Estimated by a model fitted to DFT

cubic niobium-tin(100) grown on hexagonal BaAg₅(112̄1) by estimated r2SCAN+rVV10 -> ideal work of separation (W_sep) 2.5 J m-2
I4/mcm Mo5Si3(110) on Pnma NiSi(001) by estimated r2SCAN+rVV10 -> ideal work of separation (W_sep) 3.68 J m-2